Surrogate-model predictions

We ran surrogate HSE06 on the complex formed by aluminum at the tungsten position and beryllium at the tungsten position in 2H-tungsten diselenide and found that its association energy for Al_W (q = -1) + Be_W (q = -1) -> (Al_W–Be_W) (q = -2) (energy cost of separating the pair) is 0.43 eV.
We ran ML-predicted HSE06 on Bi on Si's site next to N on C's site in 4H-SiC (P63mc) and found that its association energy for Bi_Si (q = -1) + N_C (q = +1) -> (Bi_Si–N_C) (q = 0) (energy cost of separating the pair) is 1.36 eV.
When Ta on Cd's site next to a vacancy of Cd in zinc-blende CdTe (F-43m) is calculated with ML-HSE06, the association energy for Ta_Cd (q = +1) + Vac_Cd (q = -2) -> (Ta_Cd–Vac_Cd) (q = -1) (energy cost of separating the pair) is 0.6 eV.
When the complex formed by barium at the silicon position and silicon on the nitrogen site in beta-silicon nitride is calculated with ML-HSE06, the association energy for Ba_Si (q = -1) + Si_N (q = +1) -> (Ba_Si–Si_N) (q = 0) (energy cost of separating the pair) is 3.19 eV.